Estimates, from a fitted model

# ML-estimated volume per atom [Å^3]; ML-estimated Young's modulus [GPa]
Ba1 Ge2 Rh2 (space group I4/mmm): 20.8 110
H7 Na3 O10 P2: 10.16 47
C1 Gd2 O7 Si1 (space group P-1): 11.70 140
Dy1 Nd1 S3: 22.8 90
Zn$_{0.99}$Cd$_{0.01}$S: 19.88 90
Cs1 Cu1 Ge1 Se4 Zn1: 27.4 40
Mg$_{0.75}$Zn$_{0.25}$H$_4$C$_5$N$_2$O$_5$: 10.23 32
As2BiO2F14: 15.06 22
Al1 B14 Tb1: 8.40 410
K2BiMoPO8: 16.11 49
C4 Cu8 In5 N8 S16: 20.0 37
NaH0.36CSO3F2.64: 13.70 17
BiH$_2$C$_6$Se$_4$N$_2$Cl$_4$: 19.50 17
KH$_4$C$_4$BrO$_5$: 12.40 19
I3 N1: 36.8 14
Cl1 Cu1 Sb1 Sm1: 22.2 72
Sr2ErSbO6: 13.91 190
NaZnAg5Si2P2O6: 14.68 90
Be1 S3 Ta1: 17.79 80
As1 Ba1 Sb1: 32.1 51
Rb2TaAgTe4: 37.7 15
Ce1 F1 Ni1 Sn1: 18.80 100
F8 La1 Li4: 10.48 90
B1 La3 Se9 W1 (space group P6$_3$): 25.3 50